- amorphous SiO2–HfO2 dielectric stack incorporating a layer of Te–Lu–O with cation fractions of 75% Te and 25% Lu: ML-r2SCAN (remark: a learned potential made the glass; this method failed a lab check; the HfO2 is largely crystalline) threshold shift -0.68 V
- InGaP2(001)/Pt3Zn interface: ML-r²SCAN with HSE06 band edges (remark: this method failed a lab check) electron barrier 0.9 eV
- ScTeSe glass (atomic ratio Sc:Te:Se = 24:70:6): ML-r²SCAN with HSE06's shift (remark: a learned potential made the glass; this method failed a lab check) predicted Tauc gap 0.9 eV
- InTc on amorphous HfO2: ML-r2SCAN (remark: a learned potential made the glass) unrelaxed work of separation 0.5 J/m²
- CaY2AlO (P4/mmm): ML-r2SCAN shear modulus 57 GPa
- a-Ba0.8Zr0.2O1.2–1L-WSe2 interface: ML-r²SCAN with hybrid band edges (remark: a learned potential made the glass; this method failed a lab check) electron barrier 2.6 eV
- Ge/In0.125Al0.125Ga0.75P on GaAs(001): ML-HSE06+SOC (remark: this method failed a lab check) hole barrier from the first layer into the second 1.0 eV
- hexagonal Ru19Th5As12 (P-62m): ML-r2SCAN shear modulus 86 GPa
- orthorhombic Mg2CuLaS4 (Cmcm), migration of the S interstitial, path: the easiest: ML-r²SCAN+rVV10 on a learned potential's paths migration barrier 0.5 eV
- trigonal Mo2MgCaN4 (P-3m1): ML-DD-r²SCANH with spin-orbit coupling predicted band gap 0.9 eV
- monoclinic Na2SO3 (sodium sulfite) (P2_1/c): ML-r2SCAN hole mass 5 m_e
- monoclinic IrPdSr3O6 (C2/c): ML-r2SCAN predicted band gap 0.3 eV